Surrogate-model predictions

Formula; Space group; Case; Functional; Result
bixbyite In2O3; -; Ge at a site normally held by In paired with a single S atom replacing O at nearest-neighbour distance; surrogate HSE06; fixed-charge binding energy (q = +5) -0.56 eV
4H-SiC; -; Ti on the Si site paired with a Fe_i interstitial; ML-predicted HSE06; complex binding energy for total charge +1 0.53 eV
zinc-blende GaSb; F-43m; complex of substitutional Te on the Sb site and the Al_Ga substitutional defect at nearest-neighbour separation; estimated HSE06; fixed-charge binding energy (q = +1) 0.06 eV
germanium; -; 1NN complex of the Pt-on-Ge substitution with F at an interstitial site; estimated HSE06; fixed-charge binding energy (q = -2) 0.24 eV
monoclinic ZrO2; -; Ca_Zr-O_i pair; ML-estimated HSE06; binding energy of the neutral pair 1.4 eV
monoclinic HfO2; -; Ta_Hf-Ti_Hf pair; ML-HSE06; stabilization energy of the pair in Ta_Hf(-1) + Ti_Hf(-2) → Ta_Hf–Ti_Hf(-3) -0.31 eV
w-AlN; -; extra N atom between lattice sites and the Cl_N substitutional defect on neighbouring sites; ML-estimated HSE06; neutral complex dissociation energy 3.74 eV
zinc-blende GaAs; F-43m; first-neighbour pair formed by Sn substituting for Ga and Se on the As sublattice; surrogate HSE06; neutral-state association energy 0.16 eV